# Surrogate-model predictions for real and hypothetical materials (not calculations)

With ML-r²SCAN, we obtain for MgY5Ru4 (space group P4/mmm) a stiffness matrix element C44 of 32 GPa. Calculations on Zr2Cu3Zn3 (space group Pmmm) with ML-r²SCAN yield a stiffness matrix element C44 of 63 GPa. Calculations on Mn2IrAs3(PO4)6 (space group P1) with ML-r2SCAN+U yield a stiffness matrix element C44 of 50 GPa. Calculations on Zr2RhGeP (space group C2/m) with ML-r²SCAN yield a stiffness matrix element C44 of 89 GPa.